Surrogate-model predictions

4H-SiC (P63mc), S on Si's site next to interstitial O
functional: ML-HSE06
neutral binding energy: 2.47 eV

diamond cubic Si (Fd-3m), 1NN complex of the Cr_i defect with Na at an interstitial site
functional: ML-predicted HSE06
neutral binding energy: 0.3 eV

monoclinic ZrO2, nearest-neighbour configuration of C at an interstitial site and a single Y atom replacing Zr
functional: ML-predicted HSE06
binding energy with the Fermi level at the host's own trapped hole's level: 0.71 eV

Si2N2O (Cmc21), nitrogen substituting for oxygen beside barium in place of one silicon atom
functional: estimated HSE06
binding energy for all-neutral constituents: 1.64 eV

monoclinic HfO2 (P21/c), S in place of one O atom beside an As_Hf substitution
functional: surrogate HSE06
binding energy (positive if they attract) (As_Hf(+1) + S_O(0) → As_Hf–S_O(+1)): 1.6 eV

rutile GeO2 (P42/mnm), extra K atom between lattice sites immediately neighbouring one Sb atom in place of a host Ge atom
functional: surrogate HSE06
remark: shallow levels aren't counted
+2/0 ionization level above the VBM: 3.68 eV

Hf0.5Zr0.5O2 in hafnia's polar orthorhombic form, with Hf and Zr in alternate (001) planes, first-neighbour pair formed by Cd substituting for Zr and Ti occupying one Zr site
functional: surrogate HSE06
binding energy for E_F pinned at the conduction band's bottom: -0.48 eV

Cu2O (Pn-3m), Cl on O's site next to Sb on Cu's site
functional: surrogate HSE06
fixed-charge binding energy (q = +1): 1.04 eV

bixbyite In2O3 (Ia-3), Cl on the O site next to substitutional K on the In sublattice
functional: ML-estimated HSE06
binding energy of the pair in charge state +2: 0.39 eV

h-BN, B on N's site next to In on B's site
functional: estimated HSE06
binding energy (attraction positive) for B_N(-2) + In_B(0) → B_N–In_B(-2): 1.36 eV

wurtzite AlN, 1NN complex of Y substituting for Al with Mn occupying one Al site
functional: ML-predicted HSE06
remark: shallow levels aren't counted
location of ε(0/-1) above the valence band edge: 2.44 eV

rutile SnO2, Mo occupying one Sn site immediately neighbouring P substituting for O
functional: ML-HSE06
remark: shallow levels aren't counted
+3/+1 ionization level above the VBM: 1.14 eV

α-Al2O3, Ca substituting for Al adjacent to substitutional Na on the Al site
functional: estimated HSE06
defect-pair binding energy for Ca_Al(0) + Na_Al(0) → Ca_Al–Na_Al(0): 1.27 eV

HfSiO4 (I41/amd), O_i interstitial beside a Sc atom occupying a Hf site
functional: ML-HSE06
remark: shallow levels aren't counted
thermodynamic charge transition level (0/-1) from the valence band: 1.56 eV

bixbyite Y2O3, Ga_Y-V_O pair
functional: ML-estimated HSE06
neutral complex dissociation energy: 1.09 eV

sphalerite-type CdTe, S-on-Te substitution in the first coordination shell of Ca occupying one Cd site
functional: ML-HSE06
pair binding energy for a Fermi level at the conduction band's bottom: 0.3 eV